# Values estimated by a neural network for known or invented materials (not calculations)

Calculations on Mg at the La position in K2La2ZrO6 (potassium lanthanum zirconium oxide) (space group Cmcm) with ML-HSE06 (remark: further charges may be stable) yield a (0/−) charge transition level above the VBM of 0.97 eV.

With ML-r2SCAN with HSE06 band edges, we obtain for interstitial H in CaAgAs (space group C2221) (remark: further charges may be stable) a (0/−) charge transition level above the VBM of 0.14 eV.

Calculations on Co at the O position in Bi7AlGe6O24 (space group R3) with ML-HSE06 (remark: further charges may be stable) yield a (0/−) charge transition level above the VBM of 3.14 eV.

With ML-HSE06, we obtain for Si at the vanadium position in lutetium orthovanadate (space group I41/a) (remark: further charges may be stable) a (0/−) charge transition level above the VBM of 0.88 eV.